Machine-learning estimates, not calculations

ML-HSE06 gives Nb on B's site next to interstitial H in BN (space group F-43m) an association energy for Nb_B(+2) + H_i(+1) → Nb_B–H_i(+3) of -0.6 eV.

ML-HSE06 predicts that the nearest-neighbour pair of the Nb_Hf substitutional defect and In on the Hf sublattice in monoclinic HfO2 (space group P21/c) has a binding energy (positive if they attract) (between neutral defects) of 3.52 eV.

ML-HSE06 gives iron substituting for yttrium paired with silicon replacing an yttrium atom in bixbyite Y2O3 (remark: shallow levels aren't counted) an energy of the +1/0 transition above the valence band top of 2.87 eV.

ML-estimated HSE06 gives Al on C's site next to interstitial N in 4H-SiC (remark: shallow levels aren't counted) a -1/-2 thermodynamic level (from VBM) of 2.7 eV.

surrogate HSE06 predicts that a nearest-neighbor pair of a Te atom occupying an O site and S in place of one O atom in rock-salt MgO has a charge-neutral pair binding energy of 0.29 eV.

ML-estimated r2SCAN gives Cl_As + V_As complex, q = +3 in zinc-blende AlAs a migration barrier of 2.43 eV.

surrogate HSE06 gives Sb at a C site next to a C vacancy in diamond a binding energy with the Fermi level at the valence band's top of 6.86 eV.

estimated HSE06 predicts that the F_O-Cr_i pair in monoclinic ZrO2 (remark: shallow levels aren't counted) has a transition level above valence band (+2/+1) of 3.67 eV.

surrogate HSE06 predicts that Nb in interstitial configuration in the +3 charge state in ZrSiO4 (space group I41/amd) (zircon-type) has a rate-limiting migration barrier of 0.59 eV.

surrogate r2SCAN predicts that S_i with charge +2 in wurtzite GaN has a migration barrier of 1.32 eV.

ML-predicted HSE06 predicts that a nearest-neighbor pair of an extra, interstitial lanthanum atom and boron replacing an aluminum atom in rhombohedral LaAlO3 (space group R-3c) (remark: shallow levels aren't counted) has a ε(+3/+2) referenced to the valence band edge of 4.22 eV.

ML-HSE06 gives a single Ti atom replacing Zn paired with the In-on-Zn substitution at nearest-neighbour distance in wurtzite ZnO (space group P63mc) a binding energy (positive if they attract) (In_Zn(+1) + Ti_Zn(+1) → In_Zn–Ti_Zn(+2)) of -0.46 eV.

surrogate HSE06 gives Se at a site normally held by P in the first coordination shell of Be substituting for Ga in zinc-blende GaP a binding energy when E_F lies at the conduction band's bottom of 0.61 eV.

ML-HSE06 gives the Mn_Zn-Fe_i pair in zinc-blende ZnS (space group F-43m) a stabilization energy of the pair in Mn_Zn(0) + Fe_i(0) → Mn_Zn–Fe_i(0) of 0.56 eV.

surrogate DFT-r2SCAN predicts that diffusion of N-site vanadium via N vacancies in hexagonal TaN (space group P-6m2, hexagonal) (WC-type) has a migration barrier of 4.72 eV.

ML-predicted HSE06 gives Ge on Ga's site next to Ta on In's site in In0.5Ga0.5As, with In and Ga in alternate (001) planes (the real alloy is mostly random) a defect-pair binding energy for Ge_Ga(+1) + Ta_In(+1) → Ge_Ga–Ta_In(+2) of -0.24 eV.

ML-HSE06 gives an extra N atom between lattice sites immediately neighbouring Mg on the Al sublattice in wurtzite AlN a binding energy with the Fermi level at the valence band's top of 1.68 eV.

surrogate HSE06 gives a complex of substitutional P on the Se sublattice and a Be interstitial in 2H-WSe2 a binding energy of the complex formed via P_Se(-1) + Be_i(+2) → P_Se–Be_i(+1) of 1.44 eV.

ML-predicted HSE06 predicts that the In_Al-Lu_Al pair in sapphire (Al2O3) (remark: shallow levels aren't counted) has a thermodynamic charge transition level (+1/0) from the valence band of 0.48 eV.

estimated HSE06 predicts that a complex of a Sc_Si substitution and a vacant Si site in β-Si3N4 (space group P63/m) has a binding energy (positive if they attract) (between neutral defects) of 1.75 eV.

ML-HSE06 predicts that the C_As-F_As complex in zinc-blende BAs has an energy lowering upon pairing, C_As(-1) + F_As(+1) → C_As–F_As(0) of 0.86 eV.

ML-predicted r2SCAN gives the interstitial La atom in charge state +3 in orthorhombic YF3 an activation energy for migration of 1.96 eV.

surrogate HSE06 gives an extra Cu atom between lattice sites immediately neighbouring the Se-on-As substitution in zinc-blende GaAs a binding energy (positive if they attract) (between neutral defects) of 0.58 eV.

surrogate HSE06 predicts that indium in place of one zirconium atom next to a zinc atom occupying a zirconium site in Hf0.5Zr0.5O2 in hafnia's polar orthorhombic form, with Hf and Zr in alternate (001) planes (remark: shallow levels aren't counted) has a ε(-1/-3) measured down from the conduction band edge of 4.12 eV.

ML-estimated HSE06 predicts that aluminum on the indium site paired with a nitrogen interstitial in bixbyite In2O3 (space group Ia-3) has a binding energy associated with Al_In(0) + N_i(-1) → Al_In–N_i(-1) of 0.4 eV.

surrogate HSE06 gives Mg occupying one Ti site and one Fe atom in an interstitial position side by side in rutile TiO2 (remark: shallow levels aren't counted) a (0/-1) level measured from the valence band maximum of 2.04 eV.

surrogate r2SCAN gives N_i^0 in Si (space group Fd-3m) (diamond-cubic) an activation energy for migration of 1.01 eV.

ML-HSE06 gives the Be_Ga-Nb_Ga complex in β-Ga2O3 (space group C2/m) a binding energy (positive if they attract) (Be_Ga(0) + Nb_Ga(+2) → Be_Ga–Nb_Ga(+2)) of 0.24 eV.

ML-predicted HSE06 predicts that a single Al atom replacing Ge immediately neighbouring an extra Mn atom between lattice sites in diamond-cubic Ge (space group Fd-3m) (remark: shallow levels aren't counted) has a +1/0 level, VBM-referenced of 0.53 eV.

ML-HSE06 predicts that C occupying one O site as a nearest neighbour of N substituting for O in alpha-quartz GeO2 has a binding energy (Fermi level at the host's own trapped hole's level) of 0.94 eV.

ML-estimated HSE06 predicts that the first-neighbour pair formed by an extra O atom between lattice sites and a single Be atom replacing La in hexagonal La2O3 (remark: shallow levels aren't counted) has a transition level for -1/-3 relative to the VBM of 2.22 eV.

ML-HSE06 gives a complex of a missing nitrogen atom and a missing oxygen atom in orthorhombic Si2N2O a binding energy (positive if they attract) (between neutral defects) of 0.64 eV.